Surrogate-model predictions

## Si, substitutional aluminum atom adjacent to interstitial vanadium
estimated HSE06 results
binding energy (positive if they attract) (Fermi level at mid-gap): 1.03 eV